crystal & space group & system & method & remark & result \\
\hline
Na$_2$MnF$_6$ (sodium manganese fluoride) & Fm$\bar{3}$m & - & ML-GW (G0W0 from r2SCAN) & - & estimated band gap 7.73 eV \\
SnO(001) with a Pb$_2$OClF(010) overlayer & - & - & ML-r2SCAN+rVV10 & this method failed a lab check & work of separation 0.24 J/m² \\
K$_3$BN$_2$ & P2$_1$/c & (110) facet & ML-DFT-r2SCAN & - & ionization potential 1.80 eV \\
Sc$_4$Fe$_7$Si (scandium iron silicide) & P$\bar{3}$m1 & - & ML-r2SCAN, from the Fermi surface & - & mean plasma frequency 2.22 eV \\